Properties predicted by machine learning for real and hypothetical materials (not simulated directly).

BaCuZnTiSe3Po in No. 40; ML-r2SCAN; cohesive energy: 3.8 eV atom⁻¹
Sr14SnBi7Sb8 in No. 14; ML-r2SCAN+rVV10; cohesive energy: 3.4 eV atom⁻¹
Ca5La11Sn4Ge in No. 8; ML-r2SCAN; cohesive energy: 3.9 eV atom⁻¹
Na6Sr3Cr8Ag2O32 in No. 4; ML-r2SCAN; cohesive energy: 4.7 eV atom⁻¹